Task: estimate the ML-r2SCAN result for monoclinic Rh2Ni4TaMn in C2/m.
Answer: modulus of rigidity 90 GPa

Q: What does ML-r2SCAN give for monoclinic VTa15N20 in Cm?
A: The modulus of rigidity is 184 GPa.